Machine-learning estimates, not calculations

## trigonal TiSe2(0001) deposited on α-MoGe2(001)
ML-estimated r2SCAN+rVV10 results
work of separation per unit area: 1.44 J m-2